Values estimated by a neural network for real and hypothetical materials

ML-r2SCAN+rVV10 run on TaP (001) on Ni2Ge (100) (remark: this method failed a lab check) finished: work per unit area to separate the interface into two free surfaces = 4.5 J/m2
ML-r2SCAN+U+rVV10 and HSE06 run on Ni(CF3)(F2) in P1, No. 1 finished: ε_∞ = 2.1